Machine-learning estimates, not calculations

cubic ZnSe(110) on monoclinic V2Se9(110) by ML-r2SCAN+rVV10 -> interfacial work of separation 0.3 J/m^2
Cmce Ga(111) on R-3m Sb2Te2Se(0001) by ML-r2SCAN+rVV10 (remark: this method failed a lab check: work of separation) -> interfacial work of separation 0.5 J/m^2
trigonal Sc2C(0001) on hexagonal MoN(10-10) by ML-r2SCAN+rVV10 -> interfacial work of separation 3.8 J/m^2
I41/amd YSi2(103) on Fm-3m ZrC(100) by ML-r2SCAN+rVV10 -> interfacial work of separation 2 J/m^2